Surrogate-model predictions

ML-r2SCAN+rVV10 run on CuZn(110)/CuAl2-type Mo2B(101) interface (remark: this method has passed no lab check, and failed one on pairs that react) finished: work of separation = 3.5 J/m²
ML-r2SCAN+rVV10 run on Fd-3m HfMo2(111) on Pm-3m TbMg(110) finished: work of separation = 3.06 J/m²
ML-r2SCAN+rVV10 run on La(001)/Ti-terminated 312 MAX-type Ti3AlC2(0001) interface (remark: this method has passed no lab check, and failed one on pairs that react) finished: work of separation = 2.44 J/m²
ML-r2SCAN+rVV10 run on VIr3(110) deposited on Ca2GeO4(010) (remark: this method failed a lab check: work of separation) finished: work of separation = 1.73 J/m²
ML-r2SCAN+rVV10 run on Ni5Ge3(100) deposited on hexagonal NbN(10-10) finished: work of separation = 2.45 J/m²
ML-r2SCAN+rVV10 run on Ru2Si(100) deposited on Rh(100) finished: work of separation = 4.73 J/m²
ML-r2SCAN+rVV10 run on Zr5Te4(110) deposited on TiIr3(100) finished: work of separation = 2.69 J/m²
ML-r2SCAN+rVV10 run on Tm(0001) deposited on RuAl2(001) (remark: this method failed a lab check: work of separation) finished: work of separation = 3.33 J/m²
ML-r2SCAN+rVV10 run on CoSn(0001) deposited on IrO2(100) finished: work of separation = 3.18 J/m²
ML-r2SCAN+rVV10 run on Cr2O3(0001) deposited on Si2N2O(010) finished: work of separation = 2.63 J/m²
ML-r2SCAN+rVV10 run on Cu(001)/rock salt-type NaCl(110) interface (remark: this method failed a lab check: a work of adhesion's change between two substrates) finished: work of separation = 0.59 J/m²
ML-r2SCAN+rVV10 run on Ti2AlN(0001) deposited on LaNi2(110) finished: work of separation = 3.9 J/m²
ML-r2SCAN+rVV10 run on TmTl(110) deposited on Cu2HgGeS4(001) (remark: this method failed a lab check: work of separation) finished: work of separation = 2.08 J/m²
ML-r2SCAN+rVV10 run on CsF(100) deposited on AlP(110) finished: work of separation = 0.32 J/m²
ML-r2SCAN+rVV10 run on I-42m Cu2CdSiTe4(103) on P-3m1 Tm2O2S(0001) finished: work of separation = 0.5 J/m²
ML-r2SCAN+rVV10 run on P-31m Ta2N(10-10) on P21212 Pd7Se4(100) finished: work of separation = 3.58 J/m²